Calculated results with some random noise added

According to approximate HSE, a B dopant on a Si site paired with an O vacancy (B_Si–V_O) in alpha-quartz silicon dioxide has a binding energy (positive if they attract) (B_Si(-1) + v_O(+2) → B_Si–v_O(+1)) of 4.78 eV.

According to approximate HSE, C on O's site next to Ge on Al's site in α-Al2O3 (R-3c) (remark: C_O–Ge_Al(+5) may not be converged; C_O(+4) may not be converged) has a binding energy (positive if they attract) (C_O(+4) + Ge_Al(+1) → C_O–Ge_Al(+5)) of -1.63 eV.

At the approximate HSE level, a Si dopant on a Hf site paired with a Zr dopant on a Hf site (Si_Hf–Zr_Hf) in monoclinic hafnium dioxide (P21/c, #14) (remark: some electrons of Si_Hf–Zr_Hf(-2) may be the host's own; some electrons of Si_Hf(-2) may be the host's own) shows a binding energy (positive if they attract) (Fermi level at the conduction band's bottom) of -0.11 eV.

At the approximate HSE level, Ag on Si's site next to interstitial H in diamond cubic Si (Fd-3m) (remark: at or just beyond a band edge in HSE06) shows a transition level above valence band (+2/+1) of -0.21 eV.

According to approximate HSE, a Sr dopant on a Zr site paired with an O vacancy (Sr_Zr–V_O) in baddeleyite (zirconium oxide) (remark: the host may rearrange around Sr_Zr(0)) has a binding energy (positive if they attract) (between neutral defects) of 6.87 eV.

At the approximate HSE level, a Ge dopant on a Si site paired with interstitial C (Ge_Si–C_i) in 4H-carborundum shows a binding energy (positive if they attract) (between neutral defects) of -0.22 eV.

At the approximate HSE level, an Y dopant on a Sn site paired with H in an interstitial position (Y_Sn–H_i) in tetragonal stannous oxide (remark: at or just beyond a band edge in HSE06) shows a transition level above valence band (+2/0) of -0.12 eV.

At the approximate HSE level, a Se dopant on an As site paired with H in an interstitial position (Se_As–H_i) in GaAs (gallium(III) arsenide) shows a binding energy (positive if they attract) (Se_As(+1) + H_i(+1) → Se_As–H_i(+2)) of -0.7 eV.

According to approximate r²SCAN, interstitial Sb diffusion in ZnO (zinc(II) oxide) (q = +3) (remark: In r2SCAN a form with the displaced host atom further from the guest, or the host further rearranged, lies up to 0.3 eV below the lowest compact form) has a migration barrier (within the (0 0 1) plane) of 1.19 eV.

According to approximate HSE, a Zn dopant on a Ga site paired with F in an interstitial position (Zn_Ga–F_i) in GaN (gallium(III) nitride) (remark: Zn_Ga–F_i can rearrange into a lower defect; F_i can rearrange into a lower defect) has a binding energy (positive if they attract) (between neutral defects) of 1.04 eV.

According to approximate r²SCAN, Ga migration by the vacancy mechanism in AlN (P63mc) (wurtzite, on Al's site, paired with a vacancy of Al, charge -3) has a migration barrier (within the (0 0 1) plane) of 2.56 eV.

At the approximate HSE level, a Li dopant on a Ga site paired with a N dopant on an O site (Li_Ga–N_O) in monoclinic gallia shows a transition level above valence band (0/-2) of 1.97 eV.